ML-DFT-r2SCAN predicts that In2Lu2OV2 (I4/mmm) has a shear sound velocity of 2.48 km s⁻¹. ML-DFT-r2SCAN gives AsPdZr (Pnma) an electrical resistivity times electron MFP of 23.6 ×10⁻¹⁶ Ω m².